Compound & Symmetry & Case & Functional & Ionization potential [eV] \\
\hline
triclinic Yb$_2$(N$_2$O$_4$)(HPO$_3$)$_2$·4H$_2$O & P$\bar{1}$ & (010) slab, from the bulk band edges & ML-HSE06 & 8.6 \\
orthorhombic CdY$_2$BaO$_5$ & Pnma & (001) slab, from the bulk band edges & ML-HSE06 & 4.7 \\
Mg3Hf2ZrN6 & C2/m & (111) surface, from the bulk band edges & ML-HSE06 & 4.7 \\
BiVO4 & I41/amd & (110) surface, from the bulk band edges & ML-HSE06 & 8.4 \\
orthorhombic MoNaF$_3$ & Cmcm & (011) slab, from the bulk band edges & ML-HSE06 & 5.7 \\
rhombohedral UY$_6$O$_{12}$ & R$\bar{3}$ & (10$\bar{1}$1) slab, from the bulk band edges & ML-r²SCAN & 6.2 \\
Na5AgO4 & C2/m & (31-1) surface, from the bulk band edges & ML-HSE06 & 4.8 \\
monoclinic Mg$_3$SiTe$_3$ & P2$_1$/c & (10$\bar{2}$) slab, from the bulk band edges & ML-HSE06 & 4.9 \\